Surrogate-model predictions

Task: estimate the surrogate r2SCAN result for Cl hopping between interstitial positions in MgO (q = +1).
Answer: migration barrier 1.6 eV

Q: What does ML-r2SCAN give for Sb migration by the interstitial mechanism in ZnSe (space group F-43m) (zinc-blende, charge +1)?
A: The migration barrier is 0.66 eV.

Q: What does estimated r2SCAN give for Cu hopping between interstitial positions in rhombohedral LiTaO3 (q = 0)?
A: The migration barrier is 0.69 eV.

Task: estimate the ML-predicted r2SCAN result for S migration by the vacancy mechanism in Cu (space group Fm-3m) (fcc, on Cu's site, paired with a vacancy of Cu).
Answer: migration barrier 0.71 eV